According to ML-r2SCAN+U and HSE06, Ba2 O6 Ta1 V1 (I4/m) has a static k value of 28.4.

At the ML-r2SCAN+U and HSE06 level, Co3 O14 P2 Sr3 Te1 (P321) shows a static k value of 11.3.

At the ML-r2SCAN level, Be1 Sb2 (P41212) shows a static k value of 13.5.

According to ML-r2SCAN and HSE06, double perovskite Sr2LuSbO6 (P21/c) has a static k value of 16.5.